# Learned estimates of DFT results for known or invented materials (not first-principles results)

## Ti3Au4Al (space group I4/mmm, no. 139)
ML-r²SCAN results
estimated energy band gap: 0.00 eV

## Lu8VNiO16 (space group I-42m, no. 121)
ML-r²SCAN+U results
estimated energy band gap: 0.67 eV

## Sc5Mo4In (space group P4/mmm)
ML-r²SCAN results
estimated energy band gap: 0.00 eV

## SrCa3Y4Sc4O16 (space group Cmcm)
ML-r²SCAN results
estimated energy band gap: 3.64 eV

## Zn2EuPN4 (space group I-4, no. 82)
ML-r²SCAN+rVV10 results
estimated energy band gap: 0.00 eV

## PbGe(PO4)2 (space group C2/c, no. 15)
ML-r²SCAN results
estimated energy band gap: 4.89 eV

## BaCa2Pd (space group Cmcm, no. 63)
ML-r²SCAN results
estimated energy band gap: 0.00 eV

## GaSiAs4Se8 (space group Pccm)
ML-rev-vdW-DF2 results
estimated energy band gap: 0.00 eV